Surrogate-model predictions

Task: estimate the ML-HSE06 result for the N_O-Cl_i complex in baddeleyite (ZrO2).
Answer: binding energy for E_F pinned at the conduction band's bottom 0.02 eV

Task: estimate the estimated HSE06 result for one N atom in place of a host O atom paired with the O_i defect at nearest-neighbour distance in β-Ga2O3.
Answer: defect-pair binding energy for N_O(+1) + O_i(+1) → N_O–O_i(+2) 1.64 eV

Task: estimate the ML-HSE06 result for the Ca_W-Y_W pair in bulk 2H-WS2.
Answer: energy lowering upon pairing, Ca_W(0) + Y_W(-1) → Ca_W–Y_W(-1) 1.04 eV

Q: What does ML-HSE06 give for the Na-on-Hf substitution as a nearest neighbour of an interstitial O atom in HfZrO4 [Pc] (an ordered alloy)?
A: The charge-neutral pair binding energy is 1.69 eV.